Estimates for ideal, clean interfaces

interface between Tl(0001) and GaN(10−10) (wurtzite structure) / ML-r2SCAN+rVV10 (remark: this method failed its lab check) / W_sep 0.9 J/m²